# ML estimates for possibly hypothetical materials (not simulated directly)

| Formula | Space group | Theory | Result |
|---|---|---|---|
| Ta5Ni5Ge3W2N3 | P21/m | ML-r2SCAN, quasi-harmonic to first order | mean linear thermal expansion coefficient at 300 K from r2SCAN 7 ×10⁻⁶ K⁻¹ |
| LaSn | Cccm | ML-DFT (r2SCAN) | mean linear CTE at 300 K 12 ×10⁻⁶ K⁻¹ |
| OsBaSi2 | P21/m | ML-r2SCAN, quasi-harmonic to first order | mean linear thermal expansion coefficient at 300 K from r2SCAN 9 ×10⁻⁶ K⁻¹ |
| PdMgO2 | P42/mmc | ML-r2SCAN, quasi-harmonic to first order | mean linear thermal expansion coefficient at 300 K from r2SCAN 5 ×10⁻⁶ K⁻¹ |
| Gd2CaO4 | Pnma | ML-r2SCAN, quasi-harmonic to first order | mean linear thermal expansion coefficient at 300 K from r2SCAN 13 ×10⁻⁶ K⁻¹ |
| Ta2AlIr2RhO12 | Cmmm | ML-r2SCAN, quasi-harmonic to first order | mean linear thermal expansion coefficient at 300 K from r2SCAN 4 ×10⁻⁶ K⁻¹ |
| Rh2Pd3Ag2 | P31m | ML-r2SCAN, quasi-harmonic to first order | mean linear thermal expansion coefficient at 300 K from r2SCAN 13 ×10⁻⁶ K⁻¹ |
| Co8ZnMnTi2 | R3m | ML-r2SCAN, quasi-harmonic to first order | mean linear thermal expansion coefficient at 300 K from r2SCAN 11 ×10⁻⁶ K⁻¹ |
| Sn3Al2La2 | R-3m | ML-r2SCAN, quasi-harmonic to first order | mean linear thermal expansion coefficient at 300 K from r2SCAN 12 ×10⁻⁶ K⁻¹ |
| ScMnCo3B3 | P4/mmm | ML-DFT (r2SCAN) | mean linear CTE at 300 K 9 ×10⁻⁶ K⁻¹ |
| AgLi2AsS4 | I-4 | ML-r2SCAN+rVV10 | mean linear CTE at 300 K 14 ×10⁻⁶ K⁻¹ |
| ZnGaPO | P21 | ML-r2SCAN+U | mean linear CTE at 300 K 7 ×10⁻⁶ K⁻¹ |
| ZnGaBO4 | Imma | ML-DFT (r2SCAN) | mean linear CTE at 300 K 6 ×10⁻⁶ K⁻¹ |
| FeGe4S4 | P1 | ML-r2SCAN, quasi-harmonic to first order | mean linear thermal expansion coefficient at 300 K from r2SCAN 10 ×10⁻⁶ K⁻¹ |
| FeLaTeO6 | P-31c | ML-r2SCAN+U | mean linear CTE at 300 K 5 ×10⁻⁶ K⁻¹ |
| Be2Si3 | I4mm | ML-r2SCAN, quasi-harmonic to first order | mean linear thermal expansion coefficient at 300 K from r2SCAN 8 ×10⁻⁶ K⁻¹ |
| Ga4La2Sr | Immm | ML-r2SCAN, quasi-harmonic to first order | mean linear thermal expansion coefficient at 300 K from r2SCAN 14 ×10⁻⁶ K⁻¹ |
| MoSrO4 | I41/a | ML-r2SCAN, quasi-harmonic to first order | mean linear thermal expansion coefficient at 300 K from r2SCAN 12 ×10⁻⁶ K⁻¹ |
| Fe2Gd2CP2 | P4mm | ML-DFT (r2SCAN) | mean linear CTE at 300 K 9 ×10⁻⁶ K⁻¹ |
| Ni17BeBa2 | R-3m | ML-r2SCAN, quasi-harmonic to first order | mean linear thermal expansion coefficient at 300 K from r2SCAN 12 ×10⁻⁶ K⁻¹ |
| Sr2NF | Fd-3m | ML-r2SCAN, quasi-harmonic to first order | mean linear thermal expansion coefficient at 300 K from r2SCAN 17 ×10⁻⁶ K⁻¹ |
| U3Ca2O8 | C2/m | ML-r2SCAN, quasi-harmonic to first order | mean linear thermal expansion coefficient at 300 K from r2SCAN 7 ×10⁻⁶ K⁻¹ |
| Au4Cu4K | Cmmm | ML-r2SCAN, quasi-harmonic to first order | mean linear thermal expansion coefficient at 300 K from r2SCAN 19 ×10⁻⁶ K⁻¹ |
| BeSi7B55As7 | P1 | ML-r2SCAN, quasi-harmonic to first order | mean linear thermal expansion coefficient at 300 K from r2SCAN 3 ×10⁻⁶ K⁻¹ |
| Mg14NbNi30Sb8Rh7 | Pm | ML-r2SCAN, quasi-harmonic to first order | mean linear thermal expansion coefficient at 300 K from r2SCAN 13 ×10⁻⁶ K⁻¹ |
| Pd2Fe3 | R-3m | ML-r2SCAN, quasi-harmonic to first order | mean linear thermal expansion coefficient at 300 K from r2SCAN 13 ×10⁻⁶ K⁻¹ |
| HfScSbO6 | Cmmm | ML-r2SCAN, quasi-harmonic to first order | mean linear thermal expansion coefficient at 300 K from r2SCAN 4 ×10⁻⁶ K⁻¹ |
| BiNi2Mg | P3 | ML-r2SCAN, quasi-harmonic to first order | mean linear thermal expansion coefficient at 300 K from r2SCAN 18 ×10⁻⁶ K⁻¹ |
| RhCuCo7Fe | Im-3m | ML-r2SCAN, quasi-harmonic to first order | mean linear thermal expansion coefficient at 300 K from r2SCAN 11 ×10⁻⁶ K⁻¹ |
| Cu2CaSi | P63/mmc | ML-r2SCAN, quasi-harmonic to first order | mean linear thermal expansion coefficient at 300 K from r2SCAN 15 ×10⁻⁶ K⁻¹ |
| NbAs2 | P6/mmm | ML-DFT (r2SCAN) | mean linear CTE at 300 K 9 ×10⁻⁶ K⁻¹ |
| Li12Na3KSi4O16 | I4/m | ML-r2SCAN, quasi-harmonic to first order | mean linear thermal expansion coefficient at 300 K from r2SCAN 18 ×10⁻⁶ K⁻¹ |